Approximate values from a learned model for known or invented materials

Q: What does ML-r2SCAN give for Ga₂Ir₃Nd [No. 191]?
A: The ε2 at 1.5 eV excluding the intraband (Drude) term is 21.1.

Task: estimate the ML-r2SCAN result for HgAgSe₂ [No. 186].
Answer: ε2 at 1.5 eV excluding the intraband (Drude) term 3.48